According to ML-r2SCAN+rVV10, AgInSnSe4 (space group I-4) has an estimated least direct gap slope with log volume of 0.20 eV. According to ML-r²SCAN, Si2O(BO3)2 (space group C2) has an estimated least direct gap slope with log volume of -2.12 eV. At the ML-r2SCAN+rVV10 level, NH$_4$AgMoSe$_4$ (space group I$\bar{4}$) shows an estimated least direct gap slope with log volume of 0.64 eV. According to ML-r2SCAN+U, C$_3$Sb$_7$O$_{13}$I (space group R3c) has an estimated least direct gap slope with log volume of 0.35 eV. At the ML-r²SCAN level, LiSbWO6 (space group P-421m) shows an estimated least direct gap slope with log volume of -2.15 eV. At the ML-r²SCAN level, RhKO$_4$ (space group P2/m) shows an estimated least direct gap slope with log volume of 0.22 eV. At the ML-r²SCAN level, Zr$_3$Li$_4$S$_8$ (space group R$\bar{3}$m) shows an estimated least direct gap slope with log volume of 2.35 eV. At the ML-r²SCAN level, Sr$_2$Ba$_2$As$_2$O (space group Pnma) shows an estimated least direct gap slope with log volume of 1.74 eV. At the ML-r²SCAN level, AlTe2O5F (space group C2221) shows an estimated least direct gap slope with log volume of 1.44 eV. According to ML-r²SCAN, CaTeF$_6$ (space group Fm$\bar{3}$m) has an estimated least direct gap slope with log volume of 0.37 eV. At the ML-r2SCAN+rVV10 level, CdBr2 (space group P-3m1) shows an estimated least direct gap slope with log volume of 0.00 eV. According to ML-r²SCAN, Cu$_7$P$_{10}$I (space group P$\bar{3}$1m) has an estimated least direct gap slope with log volume of 1.16 eV. According to ML-r²SCAN, Sr3(SeO4)(CeO3)2 (space group P21) has an estimated least direct gap slope with log volume of -1.32 eV. At the ML-r2SCAN+U level, CoFe$_2$P$_2$O$_7$F$_2$ (space group Pmmn) shows an estimated least direct gap slope with log volume of 1.76 eV. According to ML-r²SCAN, Mo$_2$LaKO$_8$ (space group Pbcn) has an estimated least direct gap slope with log volume of 0.54 eV. According to ML-r2SCAN+rVV10, C3H6NaO7P (space group P-1) has an estimated least direct gap slope with log volume of 0.97 eV. At the ML-r²SCAN level, Mg$_2$As$_7$O$_{18}$ (space group P$\bar{1}$) shows an estimated least direct gap slope with log volume of -0.87 eV. According to ML-r²SCAN, CaSe$_3$ (space group C2/m) has an estimated least direct gap slope with log volume of 1.60 eV. According to ML-r2SCAN+rVV10, TlNaRb$_2$IBr$_3$ (space group Pnma) has an estimated least direct gap slope with log volume of 0.81 eV. At the ML-r²SCAN level, ZnPt$_2$BaF$_8$ (space group P$\bar{1}$) shows an estimated least direct gap slope with log volume of -0.29 eV. According to ML-r²SCAN, Cu$_3$YS$_3$ (space group R$\bar{3}$) has an estimated least direct gap slope with log volume of -0.48 eV. According to ML-r²SCAN, AlNiF$_5$ (space group Pmn2$_1$) has an estimated least direct gap slope with log volume of -0.84 eV. According to ML-r²SCAN, ZnZr2TeO8 (space group Cmmm) has an estimated least direct gap slope with log volume of -6.58 eV. At the ML-r2SCAN+rVV10 level, Ge$_4$OSe$_3$ (space group Pmn2$_1$) shows an estimated least direct gap slope with log volume of 3.37 eV.